| formula | method | interface energy E_int [J/m2] |
|---|---|---|
| PdAs2/6H-SiC(0001) | ML-r2SCAN | 1.71 |
| Mo2B/InAs(110) | ML-r2SCAN | 1.64 |
| ErSi/AlP(001) | ML-r2SCAN | 0.04 |
| VNi2Ga on ZnSe(110) | ML-r2SCAN | 0.86 |
| YSi/diamond(100) | ML-r2SCAN | 3.69 |
| LaGa2/CdZnTe2(001) | ML-r2SCAN | -0.39 |
| ZrAg/CdS(000-1) | ML-r2SCAN | -1.26 |
| InBi/CdTe(110) | ML-r2SCAN | 0.23 |
| LaIr5 on ZnTe(001) | ML-r2SCAN | -0.44 |
| Lu/BP(110) | ML-r2SCAN | -1.71 |
| Hf3Ge2/AlN(10-10) | ML-r2SCAN | 2.00 |
| TiSi/F-terminated diamond(111) | ML-r2SCAN | -3.94 |